Machine-learning estimates, not calculations

formula	symmetry	system	method	result
θ-aluminium oxide	-	Ca-Hf pair (Ca_Al–Hf_Al)	surrogate HSE06	binding energy (positive = bound) for Ca_Al^{-1} + Hf_Al^{-1} → (Ca_Al–Hf_Al)^{-2} -0.11 eV
beta-silicon nitride	-	complex formed by an interstitial Be atom and an interstitial vanadium atom	ML-HSE06	binding energy (positive = bound) for Be_i^{+2} + vanadium_i^{0} → (Be_i–vanadium_i)^{+2} 0.87 eV
m-hafnium dioxide	-	Ba-vacancy pair (Ba_Hf–V_Hf)	surrogate HSE06	binding energy (positive = bound) for Ba_Hf^{-2} + V_Hf^{-4} → (Ba_Hf–V_Hf)^{-6} -0.52 eV
4H-silicon carbide	-	N-Na pair (N_C–Na_i)	ML-estimated HSE06	binding energy (positive = bound) for N_C^{+1} + Na_i^{+1} + 2 e⁻ → (N_C–Na_i)^{0} 0.45 eV
BN	F-43m	Be on B's site next to Br on N's site	surrogate HSE06	binding energy (positive = bound) for neutral pair from neutral constituents 6.08 eV
silicon-I	-	S-Co pair (S_Si–Co_i)	surrogate HSE06	binding energy (positive = bound) for S_Si^{0} + Co_i^{+1} → (S_Si–Co_i)^{+1} 0.9 eV
cubic zinc(II) selenide	-	Mg-vacancy pair (Mg_Zn–V_Zn)	ML-predicted HSE06	binding energy (positive = bound) for Mg_Zn^{0} + V_Zn^{0} → (Mg_Zn–V_Zn)^{0} 0.23 eV
alpha-quartz silicon dioxide	-	Sc-F pair (Sc_Si–F_i)	ML-HSE06	binding energy (positive = bound) for Sc_Si^{0} + F_i^{+1} → (Sc_Si–F_i)^{+1} 1.17 eV
HfSiO4	I41/amd	Al on Hf's site next to F on O's site	estimated HSE06	binding energy (positive = bound) for Al_Hf^{-1} + F_O^{+1} → (Al_Hf–F_O)^{0} 1.01 eV
wurtzite AlN	P63mc	K on Al's site next to P on Al's site	ML-HSE06	binding energy (positive = bound) for Fermi level at the conduction band minimum -0.42 eV
IGZO	P2/m	Ge-vacancy pair (Ge_Zn–V_Zn), atomically ordered alloy	surrogate HSE06	binding energy (positive = bound) for neutral pair from neutral constituents 5.34 eV
monoclinic zirconium oxide	-	Ca-Ni pair (Ca_Zr–Ni_i)	surrogate HSE06	binding energy (positive = bound) for Fermi level in the middle of the gap 0.91 eV